Estimates, from a fitted model

Columns: ML-estimated atomic volume [Å³]; ML-estimated enthalpy of formation [eV/atom]; ML-estimated bulk modulus [GPa]
Sr2BeFeSO3 15.0, -2.49, 90
Mo12Ag3SbO40 13.8, -1.78, 64
FeH4C5S5N2 15.6, 0.05, 12
CaNb5O13 12.7, -2.96, 180
tetragonal Co0.96Ni0.04Pd3 (#123) 13.9, -0.04, 180
Nd3Sn2Ru6 19.3, -0.37, 130
orthorhombic NaEuC2O6 (#62) 11.8, -2.26, 67
MnV2ReO8 12.6, -2.19, 100